These calculated values have been blurred a little, so none is exact

baddeleyite-type HfO2, calcium in place of one hafnium atom paired with lanthanum replacing a hafnium atom by approximate HSE06 (remark: the host may rearrange around Ca_Hf–La_Hf(0); the host may rearrange around Ca_Hf(0); the host may rearrange around La_Hf(+2)) -> binding energy at E_F = the host's own trapped hole's level 0.75 eV